Surrogate-model predictions for materials that may not exist (not calculations):

an ML model of the study of adsorption in HSE06 (starting from r2SCAN's structures) run on Hf2ZrMn [Cmcm, orthorhombic], (001) facet finished: DFT-HSE06 adsorption energy of atomic sulfur = -3.8 eV
ML-r2SCAN+rVV10 run on CaZnSe2 [Pmn2_1, orthorhombic] finished: predicted VBM–CBM gap = 1.9 eV
ML-DFT (r2SCAN) run on SrAuAsO4 [P2/c, monoclinic] finished: hole effective mass = 1.2 m_0
ML-r2SCAN+rVV10 run on Cs2GeZnBi2 [P-4m2, tetragonal] finished: predicted VBM–CBM gap = 0.0 eV
ML-r2SCAN+rVV10 run on La(111) on Sc-ended ScB2(11−21) (aluminium diboride structure) (remark: this method failed a lab check) finished: separation work = 2.0 J m⁻²
ML-r2SCAN+rVV10 run on Ge15CuS48 [Cm, monoclinic], (20-1) facet finished: surface energy σ = 0.1 J m⁻²
ML-hybrid DFT (HSE06) run on RaZn(SO4)2 [C2/m] finished: ε∞ = 2.6
ML-DFT (r2SCAN) run on amorphous W78Ba13P9 oxide (remark: a learned potential made the glass) finished: DC dielectric constant = 10
ML-r2SCAN+U run on Sr15NiCo8Nb8O48 [P1, triclinic] finished: formation energy per atom = -2.7 eV per atom
ML-r2SCAN+rVV10 with HSE06 band edges run on CuZn(110)/LaGaO3(120) finished: n-type barrier height = 2.4 eV
ML-r2SCAN+rVV10 with HSE06 band edges run on film of TmAu(100) [Pm-3m] on In4Sn3O12(001) [P-1] (remark: this method failed a lab check; 4f levels left out) finished: n-type barrier height = -0.8 eV
ML-r2SCAN with HSE06 band edges run on PtSn on ZnSe(001) (remark: this method failed a lab check) finished: n-type barrier height = 1.1 eV
ML-DFT (r2SCAN) run on Mo, dilute Bi solute finished: solution energy relative to the elemental solute = 2.3 eV
ML-DFT (r2SCAN) run on HfCr3Fe8 [P3m1, trigonal] finished: K0 = 135 GPa
ML-r2SCAN on a learned potential's paths run on LuHfN2 [P4/mmm, tetragonal], vacancy-mediated N self-diffusion, path: the easiest finished: migration barrier Em = 3.2 eV
ML-hybrid DFT (HSE06) run on Pu3Se4S8 [P2_1/c, monoclinic] finished: predicted VBM–CBM gap = 0.2 eV